These calculated values have been blurred a little, so none is exact.

Entry for the Cu Σ3(111) CSL boundary with O solute in interstitial void no. 3 (3-fold simulation cell): approximate r2SCAN meta-GGA segregation energy normalized by the number of defects = -0.1 eV.
For a Σ13(320) grain boundary in Mo, second form, with C in hole 1 and O in hole 2, the segregation energy normalized by the number of defects expected from approximate r2SCAN meta-GGA is -2.4 eV.
Approximate r²SCAN (Ansatz, on a learned potential's structure, coarse mesh) | a Σ5(210) rhodium grain boundary with co-segregated interstitial sulfur (site 1) and interstitial boron (site 2) | segregation energy normalized by the number of defects | about -0.83 eV
With exchange and correlation described by approximate r²SCAN (VASP, on a learned potential's structure, cutoff ev: 450, mesh ang: 32, semicore: True), the segregation energy normalized by the number of defects for a Σ5(310) grain boundary in molybdenum with sulfur atoms occupying interstices 1 and 3 is -2.99 eV.
Modelling the Ru (11-23) grain boundary (structure 2) with S at interstitial site 1 with approximate r2SCAN meta-GGA, one finds that the segregation energy normalized by the number of defects is about -3.27 eV.
With approximate r2SCAN meta-GGA, the segregation energy normalized by the number of defects for a Σ9(221) grain boundary in Ir with Si in hole 1 is -0.69 eV.
Entry for the Cu Σ3(111) CSL boundary with O solute in interstitial void no. 3 (3-fold simulation cell): approximate r²SCAN (Ansatz, relaxing) segregation energy normalized by the number of defects = -0.3 eV.
The segregation energy normalized by the number of defects that approximate r²SCAN (Ansatz, on a learned potential's structure, mesh ang: 32) assigns to the Mo Σ3(111) CSL boundary with C solute in interstitial void no. 2 (2-fold simulation cell) is about -2.04 eV.
Approximate r²SCAN (VASP, on a learned potential's structure, coarse mesh) puts the segregation energy normalized by the number of defects for Rh Σ3(112) GB + B (interstitial, site 1) at about -0.69 eV.
